Estimated by a model fitted to DFT

{"formula": "Fm3̄m Co₂FeAl (110) on Pnnm iron diarsenide (010)", "xc": "ML-r2SCAN+rVV10", "remark": "this method failed a lab check: work of separation", "ideal work of separation (W_sep) [J m-2]": 2.4}